Machine-learning estimates, not calculations

MoSi2-type OsAl$_{2}$(101) with a cubic YIr$_{2}$(111) overlayer by ML-estimated r2SCAN+rVV10 (remark: this method failed a lab check: work of separation) → work of separation 4.14 J/m²
cubic MgPd(100) with a monoclinic Nb$_{6}$C$_{5}$(110) overlayer by ML-estimated r2SCAN+rVV10 → work of separation 3.1 J/m²
cubic YIr$_{2}$(100) with a cubic Yb(100) overlayer by ML-estimated r2SCAN+rVV10 → work of separation 2.99 J/m²
orthorhombic Sr$_{2}$Ge(001) with a hexagonal Nd(0001) overlayer by ML-estimated r2SCAN+rVV10 (remark: this method failed a lab check: work of separation) → work of separation 1.11 J/m²